Surrogate-model predictions

estimated r²SCAN+rVV10 gives hexagonal Sc5Si3(0001)/cubic Co2MnSi(111) a work of separation of 3.9 J/m². estimated r²SCAN+rVV10 predicts that cubic TaC(100)/hexagonal Dy(10-10) has a work of separation of 2.6 J/m². estimated r²SCAN+rVV10 gives Pnma ScAlO3(001) on P21 Te2O5(001) a work of separation of 1.3 J/m². estimated r²SCAN+rVV10 predicts that L12 ScRh3(110)/L10 NbIr(100) has a work of separation of 6.4 J/m². estimated r²SCAN+rVV10 predicts that Fm-3m Co2MnGa(110) on I41/amd YSi2(101) has a work of separation of 3 J/m². estimated r²SCAN+rVV10 predicts that Pmmn Cu3Sn(100) on P3121 GaPO4(0001) (remark: this method failed a lab check: work of separation) has a work of separation of 1.5 J/m². estimated r²SCAN+rVV10 gives cubic CuCl(110)/cubic NaCl(100) a work of separation of 0.2 J/m². estimated r²SCAN+rVV10 predicts that orthorhombic BaPd(111)/tetragonal SnO(001) (remark: this method failed a lab check: work of separation) has a work of separation of 0.8 J/m². estimated r²SCAN+rVV10 gives the HfN(001) (rock salt structure)–Nb(110) interface (remark: this method has passed no lab check, and failed one on pairs that react) a work of separation of 3.3 J/m². estimated r²SCAN+rVV10 predicts that rhombohedral KLaTe2(10-14)/orthorhombic Sr2PdO3(001) has a work of separation of 0.6 J/m². estimated r²SCAN+rVV10 gives fcc Co(110)/cubic YMg(110) a work of separation of 3 J/m². estimated r²SCAN+rVV10 gives fcc Al(100)/tetragonal TaO2(101) a work of separation of 1.8 J/m². estimated r²SCAN+rVV10 predicts that cubic ScB12(100)/hexagonal AlN(11-20) (remark: this method failed a lab check: work of separation) has a work of separation of 3.5 J/m². estimated r²SCAN+rVV10 gives hexagonal TiSe(10-10)/hexagonal MoC(11-20) a work of separation of 2.4 J/m². estimated r²SCAN+rVV10 gives cubic TaC(100)/orthorhombic Y3Ge5(011) a work of separation of 1.5 J/m². estimated r²SCAN+rVV10 predicts that hexagonal NiSb(10-11)/cubic LaMg2(100) has a work of separation of 2.4 J/m².